These calculated values have been blurred a little, so none is exact

HfO₂ [Pca2₁], C-on-O substitution by approximate HSE06 → trap level Et − Ev (3+/2+) 2.86 eV
α-Al₂O₃ [R3̄c], C-on-Al substitution neighboring a Mg-on-Al substitution by approximate HSE06 (remark: C_Al–Mg_Al(-5) has rearranged away from the named sites; the host may rearrange around C_Al–Mg_Al(-5); some electrons of C_Al–Mg_Al(-5) may be the host's own; C_Al–Mg_Al(-5) may not be converged; C_Al–Mg_Al(-6) can rearrange into a lower defect; C_Al–Mg_Al(-6) has rearranged away from the named sites; the host may rearrange around C_Al–Mg_Al(-6); some electrons of C_Al–Mg_Al(-6) may be the host's own; C_Al–Mg_Al(-6) may not be converged) → trap level Et − Ev (5-/6-) 7.42 eV